Machine-learning estimates, not calculations

monoclinic HfO2 (P21/c), Cd on the Hf site next to a Mg atom occupying a Hf site; surrogate HSE06 (remark: shallow levels aren't counted); -1/-2 ionization level above the VBM: 1.39 eV
monoclinic ZrO2 (P21/c), Ba_Zr-H_i pair; ML-estimated HSE06; fixed-charge binding energy for Ba_Zr(-2) + H_i(-1) → Ba_Zr–H_i(-3): 0.13 eV